Surrogate-model predictions

[ML-DFT-HSE06] 4H-SiC (space group P63mc), As on Si's site next to Te on Si's site: binding energy (positive if they attract) (As_Si(+1) + Te_Si(0) + e⁻ → As_Si–Te_Si(0)) = 0.21 eV
[ML-DFT-HSE06] o-hafnium oxide (space group Pca21, orthorhombic), pair made of lutetium replacing hafnium and a missing hafnium atom: binding energy (positive if they attract) (Lu_Hf(-1) + v_Hf(-1) → Lu_Hf–v_Hf(-2)) = 0.06 eV